Surrogate-model predictions

- α-quartz SiO2, one S atom in place of a host O atom as a nearest neighbour of a single Sr atom replacing Si: estimated HSE06 binding energy, neutral complex from neutral partners 3.63 eV